Properties predicted by machine learning for real and hypothetical materials

BaTb$_{2}$ZnO$_{5}$ (space group #62) | ML-r2SCAN, quasi-harmonic to first order | mean linear thermal expansion at 300 K by r2SCAN: 11 10⁻⁶/K
AgSeF6 (space group P312), (10-11) surface | ML-r²SCAN | work function: 6.6 eV
Li$_{2}$Al$_{2}$CrSbO$_{8}$ (space group #8) | ML-r2SCAN+U | estimated band gap: 3.1 eV
orthorhombic ScAlN$_{2}$(110) [wurtzite (10-10)]/cubic Dy$_{2}$O$_{3}$(110) | ML-r2SCAN+rVV10 (remark: this method failed a lab check) | work of separation: 2.2 J/m²